All values below are estimates from a machine-learned model of what the named method would give, not calculations or measurements. Some random noise has been added.

When Al at an interstitial site complexed with Cu at an interstitial site in zinc-blende Si0.5Ge0.5 (atomically ordered alloy) is treated with estimated DFT-HSE06, the binding energy for neutral pair from neutral constituents (positive means attraction) is 0.4 eV.
Checked the estimated DFT-HSE06 pairing energy (neutral defects, positive = bound) for the S(N)-S(N) complex in AlN (aluminium nitride) and got 0.7 eV.
System: gallium replacing aluminum next to gold in an interstitial position in B3 aluminum arsenide; functional: estimated DFT-HSE06; complex binding energy for neutral pair from neutral constituents (isolated defects minus complex): 0.2 eV.
Estimated DFT-HSE06 puts the attachment energy (one extra neutral interstitial joining a neutral cluster, positive if bound) for interstitial Zn added to the GaV cluster in diamond cubic Si (Fd-3m) at about 4.4 eV.
Modelling Sb at the O position paired with interstitial vanadium in cubic Cu₂O (Pn-3m, cubic) with estimated DFT-HSE06, one finds that the binding energy (positive if they attract) (between neutral defects) is 0.81 eV.
